Machine-learning estimates, not calculations

When orthorhombic BaAg$_{2}$ (011) covered by anti-ThCr2Si2-type La$_{2}$BiO$_{2}$ (103) is calculated with estimated r2SCAN+rVV10, the work of separation W$_{sep}$ is 0.8 J/m^2.
When cubic Y$_{2}$O$_{3}$ (110) covered by D03 LaMg$_{3}$ (110) is calculated with estimated r2SCAN+rVV10 (remark: this method failed a lab check: work of separation), the work of separation W$_{sep}$ is 1.3 J/m^2.
We ran estimated r2SCAN+rVV10 on cubic C (111) covered by fcc Ni (100) (remark: this method failed a lab check: work of separation) and found that its work of separation W$_{sep}$ is 4.6 J/m^2.
When monoclinic Y$_{2}$MoO$_{6}$ (010) covered by cubic Nb$_{3}$Sn (100) is calculated with estimated r2SCAN+rVV10 (remark: this method failed a lab check: work of separation), the work of separation W$_{sep}$ is 2.8 J/m^2.
When the Tl (0001)/W$_{2}$B (101) interface is calculated with estimated r2SCAN+rVV10 (remark: this method has passed no lab check, and failed one on pairs that react), the work of separation W$_{sep}$ is 2 J/m^2.
When tetragonal BaTe$_{3}$ (101) covered by hexagonal Re (0001) is calculated with estimated r2SCAN+rVV10 (remark: this method failed a lab check: work of separation), the work of separation W$_{sep}$ is 2 J/m^2.
When the Ta (110)/Sc-terminated ScB$_{2}$ (11−21) interface is calculated with estimated r2SCAN+rVV10 (remark: this method has passed no lab check, and failed one on pairs that react), the work of separation W$_{sep}$ is 2.7 J/m^2.
We ran estimated r2SCAN+rVV10 on tetragonal InGaAs$_{2}$ (100) [zincblende (110)] covered by trigonal PtSe$_{2}$ (0001) (remark: this method failed a lab check: work of separation) and found that its work of separation W$_{sep}$ is 0.3 J/m^2.
When tetragonal InGaAs$_{2}$ (100) [zincblende (110)] covered by orthorhombic Ti$_{3}$B$_{4}$ (001) is calculated with estimated r2SCAN+rVV10 (remark: this method failed a lab check: work of separation), the work of separation W$_{sep}$ is 2.2 J/m^2.
When Ibam Ti6Ge5(010) on I4/mmm MoSi2(101) is calculated with estimated r2SCAN+rVV10, the work of separation W$_{sep}$ is 3.2 J/m^2.
When Fmmm Rb2P3(001) on I4/mmm CaO2(001) is calculated with estimated r2SCAN+rVV10, the work of separation W$_{sep}$ is 0.4 J/m^2.
When tetragonal Y$_{2}$BiO$_{2}$ (001) covered by bcc Ta (100) is calculated with estimated r2SCAN+rVV10, the work of separation W$_{sep}$ is 2.9 J/m^2.
We ran estimated r2SCAN+rVV10 on the Zr (0001)/YF$_{3}$ (111) interface (remark: this method failed a lab check: a work of adhesion's change between two substrates) and found that its work of separation W$_{sep}$ is 1.3 J/m^2.
We ran estimated r2SCAN+rVV10 on orthorhombic PdGe (111) covered by hexagonal Ho (10-10) and found that its work of separation W$_{sep}$ is 3.4 J/m^2.
We ran estimated r2SCAN+rVV10 on the Cd (0001)/YB$_{2}$ (10−11) interface (remark: this method has passed no lab check, and failed one on pairs that react) and found that its work of separation W$_{sep}$ is 1.7 J/m^2.
When tetragonal Nb$_{5}$Te$_{4}$ (100) covered by orthorhombic IrSi (011) is calculated with estimated r2SCAN+rVV10, the work of separation W$_{sep}$ is 1.3 J/m^2.
We ran estimated r2SCAN+rVV10 on rock-salt LaBi (100) covered by cubic CoGa (111) and found that its work of separation W$_{sep}$ is 2.2 J/m^2.
We ran estimated r2SCAN+rVV10 on cubic LaCd (100) covered by cubic YH$_{2}$ (110) and found that its work of separation W$_{sep}$ is 1.5 J/m^2.
When TiSi$_{2}$ (111) (Fddd) covered by hexagonal Cd (10-10) is calculated with estimated r2SCAN+rVV10, the work of separation W$_{sep}$ is 1.3 J/m^2.
We ran estimated r2SCAN+rVV10 on L12 Ni$_{3}$Si (111) covered by hexagonal Sm (0001) and found that its work of separation W$_{sep}$ is 3.4 J/m^2.
When P63mc MoN(10-10) on Fm-3m SrF2(110) is calculated with estimated r2SCAN+rVV10 (remark: this method failed a lab check: work of separation), the work of separation W$_{sep}$ is 0.8 J/m^2.
We ran estimated r2SCAN+rVV10 on hexagonal WSe$_{2}$ (0001) covered by cubic BaNbO$_{3}$ (100) (remark: this method failed a lab check: work of separation) and found that its work of separation W$_{sep}$ is 1 J/m^2.
When orthorhombic Ru$_{5}$Si$_{3}$ (010) covered by orthorhombic VB (001) is calculated with estimated r2SCAN+rVV10, the work of separation W$_{sep}$ is 5.7 J/m^2.
When the TiN (001)/V-terminated V$_{2}$AlC (0001) interface is calculated with estimated r2SCAN+rVV10 (remark: this method has passed no lab check, and failed one on pairs that react), the work of separation W$_{sep}$ is 3.1 J/m^2.
We ran estimated r2SCAN+rVV10 on the Sn (100)/Ti$_{2}$N (110) interface (remark: this method has passed no lab check, and failed one on pairs that react) and found that its work of separation W$_{sep}$ is 2.7 J/m^2.
We ran estimated r2SCAN+rVV10 on hexagonal MoSe$_{2}$ (0001) covered by rhombohedral La$_{4}$Ti$_{3}$O$_{12}$ (0001) and found that its work of separation W$_{sep}$ is 0.5 J/m^2.
When rhombohedral RbLaSe$_{2}$ (10-14) covered by fcc Cu (111) is calculated with estimated r2SCAN+rVV10 (remark: this method failed a lab check: work of separation), the work of separation W$_{sep}$ is 0.9 J/m^2.
When L12 VRh$_{3}$ (110) covered by bcc Cr (111) is calculated with estimated r2SCAN+rVV10, the work of separation W$_{sep}$ is 5.1 J/m^2.
We ran estimated r2SCAN+rVV10 on rhombohedral Al$_{4}$C$_{3}$ (0001) covered by hexagonal LaCu$_{2}$ (10-10) (remark: this method failed a lab check: work of separation) and found that its work of separation W$_{sep}$ is 1.7 J/m^2.
We ran estimated r2SCAN+rVV10 on I41md TaAs(103) on Cmcm SrSn(010) and found that its work of separation W$_{sep}$ is 1.1 J/m^2.
When Fd-3m LaRh2(110) on Pm-3m LaMg(110) is calculated with estimated r2SCAN+rVV10, the work of separation W$_{sep}$ is 3 J/m^2.
We ran estimated r2SCAN+rVV10 on kesterite Cu$_{2}$ZnGeTe$_{4}$ (001) covered by cubic AlP (100) and found that its work of separation W$_{sep}$ is 1.3 J/m^2.